# Learned estimates of DFT results for real and hypothetical materials (not calculations)

WO3(001)/Rh2S3(001), coincidence cell 2 / ML-r2SCAN+rVV10 with HSE06 band edges / valence offset (film less substrate) -1.65 eV
MgPdTe2 (space group P4/mmm, #123), (101) facet / ML-RPBE / adsorption energy of S by RPBE 0.12 eV
Cs2PtC2(10-10)/RuTe2(110), coincidence cell 2 / ML-r2SCAN+rVV10 with HSE06 band edges / valence offset (film less substrate) 0.96 eV
amorphous SiBOxNy (Si:B = 94:6, O:N = 68:32) / ML-r²SCAN (remark: a learned potential made the glass) / static dielectric constant 5.05